Estimates from a network trained on simulations for materials that may not exist

Within ML-r2SCAN+rVV10, the (210) surface of Cs3RbCuTe in P2/m is found to have an E_surf of 0.16 J m⁻².
Within ML-r²SCAN, a (001) slab of CuPdRhS4 in Imma is found to have an E_surf of 0.81 J m⁻².
A (20-1) slab of GdO3PdRb in C2/m was studied in ML-r2SCAN+rVV10, where its E_surf equals 0.74 J m⁻².
Within ML-r²SCAN, a (013) slab of CsMg7P10Sb3Sn6 in Amm2 is found to have an E_surf of 0.55 J m⁻².
Within ML-LDA, a (0001) slab of Hf2InN2Sc in P63/mmc is found to have an E_surf of 2.02 J m⁻².
The (11-1) surface of NaZr3O6 in C2/m was studied in ML-r²SCAN, where its E_surf equals 0.76 J m⁻².
A (100) slab of Si3Y4 in I-43d was studied in ML-r²SCAN, where its E_surf equals 1.34 J m⁻².
Within ML-r²SCAN, a (0001) slab of CuGe2Na4S6Te2 in P-3m1 is found to have an E_surf of 0.12 J m⁻².
The (001) surface of C6H10ClN3 in C2/c was studied in ML-r2SCAN+rVV10, where its E_surf equals 0.14 J m⁻².
Within ML-r²SCAN, the (0001) surface of BiMgTe in R-3m is found to have an E_surf of 0.04 J m⁻².
Within ML-r2SCAN+rVV10, the (100) surface of Rb2BrCl5 in P21/m is found to have an E_surf of 0.19 J m⁻².
Within ML-r²SCAN, a (210) slab of Mg5Sc4Zr4 in I4/m is found to have an E_surf of 1.25 J m⁻².
Within ML-r²SCAN, a (310) slab of Ag3IS4 in C2 is found to have an E_surf of 0.20 J m⁻².
A (11-23) slab of Au4Ge8LaNi4Zn in R-3m was studied in ML-r²SCAN, where its E_surf equals 0.87 J m⁻².
A (010) slab of Al10Ir3Tm6Zn5 in Pmm2 was studied in ML-r²SCAN, where its E_surf equals 1.50 J m⁻².
Within ML-r²SCAN, the (310) surface of Al2SeTe2 in I41md is found to have an E_surf of 0.40 J m⁻².
A (100) slab of As2CoHf2Rh in Pm was studied in ML-r²SCAN, where its E_surf equals 1.93 J m⁻².
A (11-20) slab of B6BrCs3H12Te4 in P63mc was studied in ML-r²SCAN, where its E_surf equals 0.12 J m⁻².
The (110) surface of HfCu2Sb in Fm-3m was studied in ML-r2SCAN+rVV10, where its E_surf equals 0.93 J m⁻².
Within ML-r²SCAN, the (110) surface of MgAl2Zr7N11 in Cm is found to have an E_surf of 1.68 J m⁻².
A (001) slab of Mn2Nb in Fddd was studied in ML-PBEsol, where its E_surf equals 3.20 J m⁻².
A (110) slab of La2NiSi in Pmc21 was studied in ML-r²SCAN, where its E_surf equals 0.89 J m⁻².
The (010) surface of Li4In5Ag3I18 in P-1 was studied in ML-r2SCAN+D4, where its E_surf equals 0.14 J m⁻².
Within ML-r²SCAN, a (111) slab of CsCuTe3Th in Cmcm is found to have an E_surf of 0.31 J m⁻².